The numbers that follow are not calculations or measurements: all are machine-learned estimates of what the specified method would give. Some random noise has been added.

In the ML-estimated r2SCAN description of H at an interstitial site at the buried interface of Li (bcc)-covered Ge(001) (remark: an idealized interface), the segregation energy per atom (most stable interface position minus a position inside the semiconductor) is -1.21 eV.
The short answer is that the ML-estimated r2SCAN interfacial segregation energy (energy at the preferred interface site, taking the semiconductor interior as zero) for the As_Si substitutional defect at the interface that Si(111) forms with Rh (remark: an idealized interface) is -0.8 eV.
The ML-estimated r2SCAN value of the segregation energy per atom (most stable interface position minus a position inside the semiconductor) for the ZrSi/Ge(110) heterointerface hosting substitutional P on the Ge site (remark: an idealized interface) is about -1.6 eV.
If you need the dopant segregation energy for interstitial vanadium where Be meets SiGe(001) (remark: an idealized interface), ML-estimated r2SCAN gives -2.3 eV.
For Ga on a host lattice site in the interfacial region of TaC/Ge(110) (remark: an idealized interface), ML-estimated r2SCAN gives the interfacial segregation energy (energy at the preferred interface site, taking the semiconductor interior as zero) as -0.4 eV.
Modelling an interface between Ta and Si(110) containing one Co atom in an interstitial position (remark: an idealized interface) with ML-estimated r2SCAN, one finds that the bulk-to-interface transfer energy (dopant energy at the best interface site minus that in the semiconductor) is -2.57 eV.
Note on the Fe interstitial located at the Si(110)/La2Ni3 boundary (remark: an idealized interface): best-site segregation energy (interface minus semiconductor interior) with ML-estimated r2SCAN is about -1.72 eV.
System: a substitutional B atom at the interface of SiGe(001) with an overlayer of Sc5Si3 (remark: an idealized interface); functional: ML-estimated r2SCAN; minimum segregation energy (interface minus semiconductor interior, at the most favourable site): -0.4 eV.
Applied to a single Bi atom replacing Ge at the TiSi2 (C54)/Ge(111) interface (remark: an idealized interface), ML-estimated r2SCAN gives the segregation energy (best interface site versus semiconductor bulk, negative values favour pile-up) as about -1.75 eV.
For the Au interstitial at the SiGe(001) face beneath a layer of Au (remark: an idealized interface), the interface segregation energy at the ML-estimated r2SCAN level of theory is about -1.8 eV.
The ML-estimated r2SCAN result for the interfacial segregation energy (energy at the preferred interface site, taking the semiconductor interior as zero) of ZrSi on Ge(001) with an interstitial Cl atom at the interface (remark: an idealized interface) is about -2.9 eV.
For the interface segregation energy (referenced to the dopant inside the semiconductor, negative if the best interface site attracts it) of Mg occupying one Si site at the interface of Nb3Sn on Si(001) (remark: an idealized interface), ML-estimated r2SCAN yields -2.8 eV.
Checked the ML-estimated r2SCAN interfacial dopant segregation energy for the Na interstitial at the plane of contact between ErSi and Si(110) (remark: an idealized interface) and got about 0.0 eV.
In the case of the a-ZrO1.71N0.19/SiGe3(001) interface with an interstitial Mo atom (remark: an idealized interface; a learned potential made the glass), the interfacial segregation energy (energy at the preferred interface site, taking the semiconductor interior as zero) from ML-estimated r2SCAN is -1.43 eV.
The segregation energy (negative when the best interface site is more stable than a site inside the semiconductor) for N occupying one Si site at the interface of Pd (fcc) on Si(110) (remark: an idealized interface), according to ML-estimated r2SCAN, is about -2.18 eV.
The ML-estimated r2SCAN value of the interfacial segregation energy for the B interstitial at the Si(110) face beneath a layer of TiAl (remark: an idealized interface) is about -3.6 eV.
We consider K on Si(111) with a substitutional Sn atom at the interface (remark: an idealized interface), for which the ML-estimated r2SCAN dopant segregation energy (best interface site relative to the semiconductor interior, negative if the interface is preferred) is -0.9 eV.
